formula  symmetry  functional  effective mass of electrons [m0]
AcCu2BiPb2S7  No. 113  ML-r2SCAN  0.48
CsKEr2U4O16  R3  ML-r2SCAN  21.1
K9Cu2MoO9  No. 2  ML-r2SCAN  15.6
GaSnF7  Fmm2  ML-r²SCAN+U  0.54
Na8TiTl6SeBr6O9  No. 11  ML-r2SCAN  1.07
NiGeO3  No. 36  ML-r²SCAN+rVV10  0.36
Sr2AmSbO6  P21/c  ML-r2SCAN  6.9
Mg4AlGaSb2As8  C2  ML-r2SCAN  0.167
BeGaAlSe4  I-4  ML-r2SCAN  0.37
Rb2LaSb4O12F  No. 12  ML-r²SCAN+rVV10  0.47
BaCuTeIrF11  No. 143  ML-r2SCAN  31
Ba16H22CdN4O8  No. 2  ML-r²SCAN+rVV10  1.74
CsK2PtO2  No. 58  ML-r²SCAN+rVV10  14.2
Sr2Cu(PO4)2  No. 12  ML-r2SCAN  12.2
Na7CuSn6Se16  No. 61  ML-HSE06 + spin-orbit coupling  0.31
RbSnSrAt6  No. 149  ML-r²SCAN+U+rVV10  1.73
Sr4IrO6  No. 167  ML-r2SCAN  5.4
Rb6PbCl8  No. 148  ML-r²SCAN+rVV10  3.2
Ba5Mg6Zn4As10  I4/mmm  ML-HSE06 + spin-orbit coupling  0.37
Rh2SiSe5  No. 12  ML-r²SCAN+rVV10  0.62
Rb4CdMgSn2  C2/m  ML-r2SCAN  0.47
Y3(FeO3)Se3  P-1  ML-r2SCAN  10.6
SiW4O11  No. 159  ML-r²SCAN+U  2.59
Ca6RuS8  Fm-3m  ML-r2SCAN  2.46